# Properties predicted by machine learning for known or invented materials (not simulated directly)

1. MgNaF4 [P21/c, No. 14]: ML-r2SCAN shifted to the HSE06 gap Abbe number 10.7
2. CoIn3O7 [Ama2, No. 40], at a temperature of 300 K: ML-r2SCAN+U frequency below which heat is carried (50%) 52.7 cm-1
3. Na2LuBiTe4 [P2/m]: ML-DFT (r2SCAN) vibrational free energy (50 K) 16.5 meV/atom
4. Rh2Pt30Ag3Cu [Pmm2, No. 25]: ML-DFT (r2SCAN) sunlight absorbed by an opaque piece 22.6 %
5. TlNa2Rb3I6 [C2/m, No. 12]: ML-DFT (r2SCAN) r2SCAN gap without the coupling 3.83 eV
6. Cu6BaGe2S8 [Pbcm, No. 57]: ML-r2SCAN and HSE06 strongest infrared line 355 cm-1
7. Ni3VO4 [P2/c]: ML-r2SCAN+U shifted to the HSE06 gap direct absorption at 589 nm 0.0 per μm
8. Co3NiTeS3 [R3m]: ML-DFT (r2SCAN) volume 17.3 Å³/atom
9. CrTmGe [I4/mmm, No. 139], neutral V(Cr) defect, chromium chemical potential at its upper limit: ML-DFT (r2SCAN) (remark: 4f moments left out) change of net moment 3.79 μB
10. MnNbP [Pnma, No. 62]: ML-DFT (r2SCAN) Curie Weiss temperature 350 K
11. PbCu2Tl6S2O4 [C222, No. 21]: ML-r2SCAN+rVV10 electron mass (along c) 0.57 m_e
12. HfLuB2 [R-3m]: ML-r2SCAN+rVV10 Young's modulus 243 GPa
13. CsSm2AgTe4 [Cmcm]: ML-DFT (r2SCAN) volume 35.5 Å³/atom
14. NbTiCrO6 [P-1, No. 2]: ML-r2SCAN shifted to the HSE06 gap birefringence at long wavelengths 0.132
15. tetragonal AlInAs2(100) [zincblende (110)] covered by rhombohedral LaCuO2(01-12), fit 3: ML-r2SCAN+rVV10 interface dipole -1.63 eV
16. BiAu4Mg5 [P4/mmm, No. 123]: ML-DFT (r2SCAN) absorption of a small sphere in water (700 to 1350 nm) 1.53 μm²/μm³
17. In4NiLu [Cmcm, No. 63]: ML-DFT (r2SCAN) mean interband ε2 from 800 to 2500 nm 45.0
18. SrKI2Br [Cmcm, No. 63]: ML-r2SCAN+SOC conduction spin splitting coefficient α 0.0000 eV Å
19. P63/mmc La(0001) on Pnna BiNbO4(010): ML-r2SCAN+rVV10 shortest distance across 2.29 Å
20. (010)-oriented ScCa2Sr2SbO8 surface [P-1, No. 2]: ML-r2SCAN+U filled surface states above valence top 0.514 eV
21. NiYSi [Pnma, No. 62]: ML-DFT (r2SCAN) reflectance (550 nm) 44.7 %
22. GaNbK3H10 [P321, No. 150]: ML-r2SCAN+SOC valence spin splitting coefficient α 0.0712 eV Å
23. ZnMnGe2O6 [P21/c]: ML-r2SCAN+U shifted to the HSE06 gap refractive index at long wavelengths 1.85
24. MnLaAs [F-43m, No. 216]: ML-r2SCAN+rVV10 states at Fermi level 0.329 per eV per atom